Estimated by a model fitted to DFT

Task: estimate the ML-r²SCAN+rVV10 result for the Cmce Ga(001)/Pm-3m NbIr3(100) interface.
Answer: W_sep 4.57 J m-2

Task: estimate the ML-r²SCAN+rVV10 result for the I4/mmm ZrAl3(001)/I4/m Zr5Te4(100) interface.
Answer: W_sep 0.87 J m-2

Q: What does ML-r²SCAN+rVV10 give for the Pm-3m LaPb3(100)/P2/c ScTaO4(010) interface (remark: this method failed a lab check: work of separation)?
A: The W_sep is 1.21 J m-2.

Q: What does ML-r²SCAN+rVV10 give for P63/mmc Zn(10-10) on Pnma Ni2Si(101)?
A: The W_sep is 2.62 J m-2.

Q: What does ML-r²SCAN+rVV10 give for the Pmmn TaNi3(001)/P6_3/mmc Hf(10-11) interface?
A: The W_sep is 4.55 J m-2.

Q: What does ML-r²SCAN+rVV10 give for the P6/mmm AlB2(10-12)/Pm-3m RuAl(111) interface?
A: The W_sep is 5.28 J m-2.

Q: What does ML-r²SCAN+rVV10 give for the C2/c GdNbO4(010)/Fm-3m Xe(111) interface?
A: The W_sep is 0.17 J m-2.

Task: estimate the ML-r²SCAN+rVV10 result for the Pnma Ni2Si(100)/Fm-3m HfN(100) interface.
Answer: W_sep 3.55 J m-2

Task: estimate the ML-r²SCAN+rVV10 result for the P6_3/mmc Cd(10-11)/Fm-3m ThGe(100) interface.
Answer: W_sep 1.58 J m-2

Q: What does ML-r²SCAN+rVV10 give for the Pm-3m SrZrO3(110)/P4_2/mnm Bi2MgO6(110) interface?
A: The W_sep is 1.79 J m-2.

Q: What does ML-r²SCAN+rVV10 give for the Fm-3m Rb2PtCl6(110)/Fm-3m Na2O(110) interface?
A: The W_sep is 0.35 J m-2.

Task: estimate the ML-r²SCAN+rVV10 result for the P-6m2 NbN(10-11)/R32 Ni3S2(21-31) interface.
Answer: W_sep 2.73 J m-2

Task: estimate the ML-r²SCAN+rVV10 result for Pm-3m YMg(100) on I4/mmm Cs2HgO2(101) (remark: this method failed a lab check: work of separation).
Answer: W_sep 2.01 J m-2

Task: estimate the ML-r²SCAN+rVV10 result for the Cmcm ScGe(010)/Pnnm Bi2O2S(110) interface (remark: this method failed a lab check: work of separation).
Answer: W_sep 1.69 J m-2

Task: estimate the ML-r²SCAN+rVV10 result for Cu3Au(111) deposited on NbN(110) (remark: this method has passed no lab check, and failed one on pairs that react).
Answer: W_sep 2.85 J m-2

Task: estimate the ML-r²SCAN+rVV10 result for the Im-3m Ir3Ge7(100)/Cmcm ScGe2(010) interface.
Answer: W_sep 2.62 J m-2

Task: estimate the ML-r²SCAN+rVV10 result for the P4/mmm PdHg(110)/Pm-3n Nb3Te(111) interface.
Answer: W_sep 2.8 J m-2

Task: estimate the ML-r²SCAN+rVV10 result for Hf(0001) deposited on Si-terminated W5Si3(110) (remark: this method has passed no lab check, and failed one on pairs that react).
Answer: W_sep 3.69 J m-2

Task: estimate the ML-r²SCAN+rVV10 result for the R-3m Ti5Al2C3(0001)/I4/mmm Ca2ZnN2(001) interface (remark: this method failed a lab check: work of separation).
Answer: W_sep 3.59 J m-2

Q: What does ML-r²SCAN+rVV10 give for the C2/c Cu6Sn5(110)/Fm-3m NbN(100) interface?
A: The W_sep is 1.4 J m-2.

Q: What does ML-r²SCAN+rVV10 give for P63/mmc AuSn(0001) on Fd-3m LiGa(111)?
A: The W_sep is 2.34 J m-2.

Q: What does ML-r²SCAN+rVV10 give for the Pm-3m HfIr3(110)/P-3m1 Er2O2Se(01-11) interface (remark: this method failed a lab check: work of separation)?
A: The W_sep is 1.92 J m-2.

Q: What does ML-r²SCAN+rVV10 give for the P6_3/mmc K3Sb(10-11)/Ibam SiSe2(110) interface?
A: The W_sep is 0.37 J m-2.

Task: estimate the ML-r²SCAN+rVV10 result for the I4_1md TaP(103)/P-1 HfZrO4(001) [baddeleyite (001)] interface (remark: this method failed a lab check: work of separation).
Answer: W_sep 1.13 J m-2

Task: estimate the ML-r²SCAN+rVV10 result for R-3 Pd20Te7(11-20) on Fm-3m Na2O(111) (remark: this method failed a lab check: work of separation).
Answer: W_sep 0.74 J m-2

Task: estimate the ML-r²SCAN+rVV10 result for the Cmcm NbB(111)/Fm-3m YSb(100) interface.
Answer: W_sep 2.14 J m-2

Task: estimate the ML-r²SCAN+rVV10 result for the Fm-3m Pb(110)/P-6m2 TaN(11-20) interface.
Answer: W_sep 2.08 J m-2

Q: What does ML-r²SCAN+rVV10 give for the Fm-3m ErSb(100)/P6_3mc CdS(10-10) interface (remark: this method failed a lab check: work of separation)?
A: The W_sep is 0.76 J m-2.

Q: What does ML-r²SCAN+rVV10 give for Fm-3m ThSe(100) on Immm V3B4(112)?
A: The W_sep is 2.38 J m-2.

Q: What does ML-r²SCAN+rVV10 give for Fm-3m Cu(111) on R-3 MnTiO3(0001) (remark: this method failed a lab check: work of separation)?
A: The W_sep is 1.19 J m-2.

Task: estimate the ML-r²SCAN+rVV10 result for the R-3m PtCoO2(0001)/R-3m SrCN2(01-12) interface (remark: this method failed a lab check: work of separation).
Answer: W_sep 1.9 J m-2

Task: estimate the ML-r²SCAN+rVV10 result for the F-43m InP(100)/Pa-3 PtAs2(100) interface.
Answer: W_sep 1.79 J m-2